{"formula": "Be5SeS4", "sg": "I-4m2", "case": "temperature: 300", "xc": "ML-r2SCAN", "r2SCAN-BTE orientationally averaged lattice thermal conductivity at 300 K in the isotopically pure limit [W m⁻¹ K⁻¹]": 86}
{"formula": "Ra6Y2S9", "sg": "C2/c", "xc": "ML-r2SCAN", "electronic contribution to the dielectric constant from r2SCAN": 4.69}
{"formula": "RaZnAsF", "sg": "P4/nmm", "case": "Ga at the Zn position, at the allowed chemical potentials that minimize its formation energy", "xc": "ML-r2SCAN with HSE06 band edges", "remark": "further charges may be stable", "defect formation energy with EF halfway between the VBM and CBM [eV]": -0.02}
{"formula": "PrBiGe2", "sg": "Cmcm", "case": "(131)-oriented surface", "xc": "ML-RPBE", "ΔE_N (RPBE) [eV]": 0.39}